Estimated by a model fitted to DFT

cubic ScB12(110)/NaTl-type LiGa(110) interface by ML-r2SCAN+rVV10 → work of separation 2.54 J/m²
orthorhombic Ti9Se2(010)/monoclinic InTaO4(11-1) interface by ML-r2SCAN+rVV10 (remark: this method failed a lab check: work of separation) → work of separation 2.17 J/m²
orthorhombic BaPd(010)/bcc V(110) interface by ML-r2SCAN+rVV10 → work of separation 1.98 J/m²
hexagonal Ti5Si3(10-10)/tetragonal Nb5Te4(100) interface by ML-r2SCAN+rVV10 → work of separation 1.75 J/m²
Pm-3m RuAl(111) on Pm-3m ScRh3(111) by ML-r2SCAN+rVV10 → work of separation 4.11 J/m²
fcc Co(111)/tetragonal Hf2Si(101) interface by ML-r2SCAN+rVV10 → work of separation 3.76 J/m²
tetragonal Pt3Ge(112)/cubic PbTe(110) interface by ML-r2SCAN+rVV10 (remark: this method failed a lab check: work of separation) → work of separation 1.48 J/m²
P63/mmc Pt2B(0001) on I4/mmm MoSi2(110) by ML-r2SCAN+rVV10 → work of separation 3.93 J/m²
TaN(11-20) [P-6m2]/tetragonal HgCdTe2(100) [zincblende (110)] interface by ML-r2SCAN+rVV10 (remark: this method failed a lab check: work of separation) → work of separation 1.76 J/m²
Pm-3m KTaO3(100) on P63/mmc MgMoN2(10-12) by ML-r2SCAN+rVV10 → work of separation 0.79 J/m²
tetragonal Ga2AsP(112) [zincblende (110)]/cubic AlP(110) interface by ML-r2SCAN+rVV10 → work of separation 2.13 J/m²
orthorhombic NiSi(111)/β-Zr2N2S(0001) interface by ML-r2SCAN+rVV10 (remark: this method failed a lab check: work of separation) → work of separation 2.14 J/m²
cubic Cu3NbSe4(110)/hexagonal MoS2(0001) interface by ML-r2SCAN+rVV10 → work of separation 0.38 J/m²
monoclinic ZrTe3(10-1)/orthorhombic CuSbS2(001) interface by ML-r2SCAN+rVV10 (remark: this method failed a lab check: work of separation) → work of separation 0.41 J/m²
cubic PdCu3(111)/L21 Co2FeAl(111) interface by ML-r2SCAN+rVV10 → work of separation 3.24 J/m²
hexagonal MoTe2(0001)/trigonal CaCd2P2(0001) interface by ML-r2SCAN+rVV10 → work of separation 0.47 J/m²
NaTl-type LiGa(111)/L12 VIr3(110) interface by ML-r2SCAN+rVV10 → work of separation 3.7 J/m²
Fm-3m LaTe(100) on Pm-3m YbIn(100) by ML-r2SCAN+rVV10 → work of separation 1.24 J/m²
tetragonal MoO2(001)/rhombohedral BaSnF6(01-12) interface by ML-r2SCAN+rVV10 (remark: this method failed a lab check: work of separation) → work of separation 0.85 J/m²
cubic SrMg(110)/monoclinic Ta2Te3(20-1) interface by ML-r2SCAN+rVV10 → work of separation 1.18 J/m²
hexagonal Ho(0001)/hexagonal NdGa2(0001) interface by ML-r2SCAN+rVV10 → work of separation 2.85 J/m²
cubic YbHg(100)/rock-salt KI(110) interface by ML-r2SCAN+rVV10 (remark: this method failed a lab check: work of separation) → work of separation 0.45 J/m²
hexagonal BN(0001)/orthorhombic BaBr2(101) interface by ML-r2SCAN+rVV10 → work of separation 0.23 J/m²
tetragonal CuAlS2(101)/monoclinic HfSe3(001) interface by ML-r2SCAN+rVV10 → work of separation 0.28 J/m²